Surrogate-model predictions for materials that may not exist (not simulated directly).

## amorphous Zr55S24Ga21 oxide
ML-DFT (r2SCAN) results
remark: a learned potential made the glass
static dielectric constant: 14.2